Within ML-r²SCAN with HSE06 band edges, Mg₂Y on top of 3C-SiC(110) (remark: this method failed a lab check) is found to have a barrier height ΦBn of 0.61 eV.

the β-Al₀.₂₅In₀.₂₅Ga₁.₅O₃/β-AlGa₀.₇₅In₀.₂₅O₃ heterojunction, coherently strained to (2̄01)-oriented β-Al₀.₇₅Ga₁.₂₅O₃ was studied in an ML model of a dielectric-dependent hybrid with spin–orbit coupling (remark: this method failed a lab check), where its band offset CBM(second layer) − CBM(first layer) equals 0.54 eV.

Within ML-r²SCAN, In₂SiTe (space group P4̄m2, No. 115) is found to have a high-frequency dielectric constant ε∞ (r2SCAN) of 12.5.

Within ML-r²SCAN+rVV10, BL Cu₂Cl(SH)₃ (remark: this method failed a lab check) is found to have a work of adhesion of 0.420 J/m^2.

the InP₀.₃₇₅As₀.₆₂₅/Al₀.₇₅In₀.₂₅As heterojunction, coherently strained to (001)-oriented In₀.₁₂₅Ga₀.₈₇₅As was studied in ML-HSE06 with spin–orbit coupling (remark: this method failed a lab check), where its band offset VBM(first layer) − VBM(second layer) equals 0.44 eV.

Ba3Sm2O5Cl2 (space group I4/mmm) was studied in ML-r²SCAN, where its formation energy from the elements equals -3.28 eV per atom.

TlHNbO₃ (space group P2₁/c, No. 14) was studied in ML-r²SCAN, where its ε(0) equals 35.2.

ordered Zr₀.₂₅Ti₀.₇₅Re (space group Im3̄m, No. 229) was studied in ML-r²SCAN, where its formation energy from the elements equals -0.35 eV per atom.

Fm3̄m Pt(111) on a Fd3̄m CoAl₂O₄(111) substrate was studied in ML-r²SCAN+rVV10 with HSE06 band edges (remark: this method failed a lab check), where its barrier height ΦBn equals 3.38 eV.

the Ga₀.₈₇₅Al₀.₁₂₅As/ZnTe₀.₄₃₇₅S₀.₅₆₂₅ heterojunction, coherently strained to (001)-oriented InP was studied in ML-HSE06 with spin–orbit coupling (remark: this method failed a lab check), where its band offset CBM(second layer) − CBM(first layer) equals 0.54 eV.

Within ML-r²SCAN, CeTlAg₆Au (space group Fm3̄m, No. 225) is found to have a modulus of rigidity of 23.7 GPa.

Within ML-r²SCAN+rVV10, the interchange of one In atom and one S atom in In₂S₃ (space group C2/m, No. 12) (charge: 0) is found to have a close anti-site pair energy of 4.54 eV.

Within ML-DD-r²SCANH with spin-orbit coupling, ordered CaTe₀.₂₅Se₀.₅S₀.₂₅ (space group C2, No. 5) is found to have a predicted bandgap energy of 3.23 eV.

Within ML-r²SCAN, a dilute solid solution of tantalum in bcc Mo is found to have a heat of solution with respect to the pure elemental solute of -0.67 eV.

The (001) face of Ca₃HfSi₂O₉ (space group P1, No. 1) was studied in ML-r²SCAN, where its surface energy σ equals 1.07 J/m^2.

Sr₄Mo₇OsPd₂Se₁₈ (space group P1̄, No. 2) was studied in ML-r²SCAN+rVV10, where its formation energy from the elements equals -0.96 eV per atom.

Li on Be's site in BeSiAsP (space group Cc) was studied in ML-r²SCAN with HSE06 band edges (remark: further charges may be stable), where its (1−/0) defect level above the top of the valence band equals 0.06 eV.

MnNiIrSe₄ (space group C2/m, No. 12) was studied in ML-r²SCAN+rVV10, where its plasma energy ħω_p equals 1.99 eV.

Mg at the As position in BeGeAs₂ (space group P4₁2₁2, No. 92) (in the growth that favours it most) was studied in ML-r²SCAN with HSE06 band edges (remark: further charges may be stable), where its energy of defect formation with the Fermi level at the gap centre equals 2.51 eV.

Within ML-r²SCAN and r²SCAN+rVV10, CaBi(PO₄)Cl₂ (space group Pc, No. 7) is found to have an ε(0) of 14.1.

Within ML-r²SCAN+rVV10, P3₁21 IrGe₄(101̄1) deposited on Fm3̄m BaS(100) (remark: this method failed a lab check) is found to have an interfacial work of separation of 0.81 J/m^2.

The (110) face of Dy₃Ce₂Ru₄ (space group C2/m, No. 12) was studied in ML-RPBE, where its E_ads of CO (RPBE) equals -2.14 eV.

Within ML-r²SCAN+rVV10, GaInS2 (space group P3m1) is found to have a formation energy from the elements of -0.67 eV per atom.

Fe at the Er position in ErAsTe (space group Pnma, No. 62) was studied in ML-r²SCAN with HSE06 band edges (remark: further charges may be stable; 4f levels left out), where its (1−/0) defect level above the top of the valence band equals 0.14 eV.